Surrogate-model predictions

FeB-type ZrSi(111)/Ca(111) interface; ML-r2SCAN+rVV10 (remark: this method has passed no lab check, and failed one on pairs that react); ideal work of separation 1.8 J m⁻²
orthorhombic CaTiO3(010) grown on hexagonal MoS2(0001); ML-r2SCAN+rVV10; ideal work of separation 0.5 J m⁻²
hexagonal PtSb(10-10) grown on tetragonal V3B2(201); ML-r2SCAN+rVV10; ideal work of separation 2.9 J m⁻²
bcc W(110) grown on cubic RbGeI3(110); ML-r2SCAN+rVV10 (remark: this method failed a lab check: work of separation); ideal work of separation 1.5 J m⁻²
cubic Fe(100) grown on hcp Os(0001); ML-r2SCAN+rVV10; ideal work of separation 5 J m⁻²
tetragonal CdSnAs2(110) grown on rhombohedral Bi2Se3(0001); ML-r2SCAN+rVV10; ideal work of separation 0.2 J m⁻²
tetragonal Nb5Si3(101) grown on trigonal GeO2(10-10); ML-r2SCAN+rVV10 (remark: this method failed a lab check: work of separation); ideal work of separation 3.3 J m⁻²
rock salt-type NbC(110)/In(101) interface; ML-r2SCAN+rVV10 (remark: this method has passed no lab check, and failed one on pairs that react); ideal work of separation 2.3 J m⁻²
cubic TbHg(100) grown on hexagonal Y5Ge3(10-10); ML-r2SCAN+rVV10; ideal work of separation 2.4 J m⁻²
P-31c Ti6O(0001) on P63/mmc Co(0001); ML-r2SCAN+rVV10; ideal work of separation 5.2 J m⁻²
orthorhombic perovskite-type LaGaO3(010)/Pb(111) interface; ML-r2SCAN+rVV10 (remark: this method failed a lab check: a work of adhesion's change between two substrates); ideal work of separation 1.2 J m⁻²
P-6m2 WC(10-10) on P6/mmm VB2(10-12); ML-r2SCAN+rVV10; ideal work of separation 4.1 J m⁻²